These calculated values have been blurred a little, so none is exact.

Result for orthorhombic scandium digermanide (010)/triclinic CaGe2O5 (010) (remark: this method failed a lab check: work of separation), approximate r2SCAN+rVV10 level, work of separation (WoS): about 2.39 J m-2.
For P42/nmc ZrO2(101) on Cmcm Al2TiO5(010), the approximate r2SCAN+rVV10 with HSE06 band edges barrier height for electrons going from Al2TiO5 to ZrO2 is 0.54 eV.
The approximate r2SCAN+rVV10 with HSE06 band edges data give the barrier height for holes going from HfS2 to PdS2 for PdS2 on HfS2 (remark: this method failed a lab check: barrier for holes) as about -0.65 eV.
We report the approximate r2SCAN segregation energy at the most favorable site for indium in cobalt at 800 K as about -1.3 eV.
Entry for the Cl-In pair (Cl_{Te}–In_{Cd}) in zinc-blende CdTe (F-43m): approximate HSE06 metastable (+/0) charge transition level above the VBM = 1.2 eV.
The approximate r2SCAN with HSE06 band edges functional places the electron barrier height for the La2Ni3–O-terminated diamond (100) interface (remark: this method failed its lab check) at 3.8 eV.
The approximate HSE06 result for the energy difference ΔE for Ge-site substitution in the first Ge atomic layer, measured from the main interface site of substitutional Ga on Ge or Si sites at the Ge/Si(110) interface (1.59×10¹⁴ atoms/cm²) is 0.05 eV.
Property: pairing energy (isolated defects minus complex) for neutral pair from neutral constituents; system: the S-vacancy pair (S_{As}–Vac_{In}) in CuAu-I ordered In0.5Ga0.5As (atomically ordered alloy) (remark: v_In can rearrange into a lower defect); approximate HSE06 value: 1.3 eV.
When monolayer WSSe (Se side down) on Hf(0001) is treated with approximate r2SCAN+rVV10, the ideal work of separation (unrelaxed) is about 2.13 J m-2.
Within the approximate r2SCAN approximation, the work of separation W_sep without relaxation for Sn3Y on amorphous ZrO2 (remark: a learned potential made the glass) takes the value about 1.4 J m-2.
Applied to Si on Ge's site next to a vacancy of O in α-quartz GeO2 (P3121) (remark: Si_Ge–v_O(+2) may not be converged), approximate r2SCAN gives the metastable (2+/+) charge transition level above the VBM as about 2.84 eV.
In the case of a bismuth selenide/indium monoselenide heterobilayer, the barrier height for electrons going from InSe to Bi2Se3 from approximate r2SCAN+rVV10 with HSE06 band edges is about -1.5 eV.
Note that the approximate r2SCAN ΔE_seg per defect for the Σ5(310) Mo GB co-doped with S (interstitial position 1) and C (compact substitutional position) is about -1.94 eV.
Within approximate r2SCAN, the migration energy (Em) for three-dimensional transport for In migration by the interstitial mechanism in ZnTe (F-43m, zinc-blende, charge +1) (remark: The lowest form's or the saddle's largest moves, in the smaller cell and then in HSE06, add up to over 0.8 Å, so HSE06's value is less sure) comes to about 0.82 eV.
For Au-vacancy-assisted migration of Au-site Ta in Au (Fm-3m, fcc), the peak energy of the highest guest-atom jump at the approximate r2SCAN level of theory is about 1.7 eV.
This section concerns In in place of Al or Ga at the interface of Al0.5Ga0.5As on GaAs(001) (0.78×10¹⁴ per cm²), whose shift in band alignment of Al0.5Ga0.5As with respect to GaAs in approximate r2SCAN is about 0.00 eV.
Next is tetragonal barium hydride iodide (001)/rhombohedral magnesium carbonate (10-14), where approximate r2SCAN+rVV10 puts the work of separation (WoS) at about 0.49 J m-2.
